# Neural-network predictions for known or invented materials

Formula & Space group & Functional & Remark & Result \\
\hline
Y2Si4OsPt & Cmcm & ML-r2SCAN & - & N(E_F) with SOC 0.36 per eV per atom \\
lithium pertechnetate & I4_1/a & ML-r2SCAN & - & m_n* parallel to the (001) plane 2.5 m0 \\
calcium metatantalate & Pbam & ML-HSE06 & - & n 2.0 \\
SCr2P2 & I4/mmm & ML-r2SCAN & - & max. atomic-sphere spin moment m_s 2.1 μB \\
V2LaSr2O7 & P-4 & ML-r2SCAN & - & mean acoustic wave velocity 4.2 km s⁻¹ \\
In4Ce3Si6 & P-3m1 & ML-r2SCAN & - & lowest plasma frequency ω_p 1.1 eV \\
SbTiCu & I4mm & ML-r2SCAN & - & ε_2 at 633 nm 19 \\
Ta(110)/B2O3(01−11) & - & ML-r²SCAN+rVV10 & this method failed a lab check & contact angle 133 degrees \\
Mg3Al7Zn6Fe2Ni4 & P31m & ML-r2SCAN & - & energy of cohesion 3.3 eV/atom \\
calcium selenite & Pnma & ML-r2SCAN & - & ΔE(VB1–VB2) 0.00 eV \\
Ni2Ho5B6 & R-3m & ML-r2SCAN & - & B/G ratio 1.4 \\
Sc2FeCo9PdW3 & P63mc & ML-r2SCAN & - & solar absorptivity of the opaque material 38 % \\
Be2CdMgSe4 & I-42m & ML-HSE06 & - & estimated minimum direct band gap 3.3 eV \\
Pt4Pd2Sb & C2/m & ML-r2SCAN & - & daylight transmittance of a 10 nm film 21 % \\
Mo4Sr5Ba7N16 & P2_1 & ML-r²SCAN shifted to the HSE06 gap & - & direct absorption onset at α = 10 μm⁻¹ 3.6 eV \\
NbCa2N3 & C2/c & ML-r2SCAN & - & elastic stiffness C13 65 GPa \\